the PbTiO3/K0.5Na0.5Ta0.25Nb0.75O3 heterojunction, strained to BiSc0.5In0.5O3 (001) was studied in an ML model of a dielectric-dependent hybrid + spin-orbit coupling (remark: this method failed a lab check), where its CBM of K0.5Na0.5Ta0.25Nb0.75O3 relative to PbTiO3 equals -0.29 eV.
Within ML-HSE06 + spin-orbit coupling, In0.25Ga0.75N/In0.1875Ga0.8125N on GaN(0001) (remark: this method failed a lab check) is found to have a CBM of In0.1875Ga0.8125N relative to In0.25Ga0.75N of 0.14 eV.
amorphous hafnium aluminum oxynitride (Hf0.75Al0.25O0.75N0.75) was studied in ML-DFT-r2SCAN (remark: a learned potential made the glass), where its low-frequency dielectric constant equals 21.4.
Within ML-DFT-r2SCAN, amorphous Ti36Ni34Si30 oxide (remark: a learned potential made the glass) is found to have a low-frequency dielectric constant of 12.0.
Li3TeF (Pm-3m) was studied in ML-DFT-HSE06, where its predicted energy band gap equals 3.82 eV.
The As_Te defect in silicon ditelluride (P1) (growth conditions most conducive to defect formation) was studied in ML-r²SCAN+rVV10 with HSE06 band edges (remark: further charges may be stable), where its midgap formation energy equals 0.76 eV.
Within ML-DFT-HSE06, rubidium trisulfide (Cmc21) is found to have an ε_∞ of 3.49.
The Li_Cu defect in CuInSiTe4 (I-4) was studied in ML-DD-RSH-CAM (remark: further charges may be stable), where its (0/-) thermodynamic transition level above the valence band edge equals 1.32 eV.
Within ML-DFT-r2SCAN, Na4Pt2TiO4(CO3)4 (P-1) is found to have an average electron effective mass of 3.3 m0.
ZnAuTe2 (I-42d) was studied in ML-r²SCAN+rVV10, where its formation energy equals -0.16 eV atom⁻¹.
Within ML-DFT-HSE06, Mo on Zr's site in Ba2ZrO4 (I4/mmm) (remark: further charges may be stable) is found to have a (0/-) thermodynamic transition level above the valence band edge of 3.91 eV.
MnNi5Pt4 (C2/m) was studied in ML-DFT-r2SCAN, where its bulk modulus equals 215 GPa.
TbMg2Ru2 (I4/mmm) was studied in ML-DFT-r2SCAN, where its free-carrier plasma frequency equals 4.06 eV.
trigonal CaMg2Bi2(0001)/cubic PbS(100) was studied in ML-r²SCAN+rVV10 with HSE06 band edges, where its VBM of CaMg2Bi2 relative to PbS equals 1.16 eV.
Within ML-DFT-r2SCAN, copper(III) oxide(0 1 0) surface (Cmmm) is found to have a work function φ of 6.77 eV.
SrTi10Sn2Bi2As8 (R-3m) was studied in ML-DFT-r2SCAN, where its bulk modulus equals 82 GPa.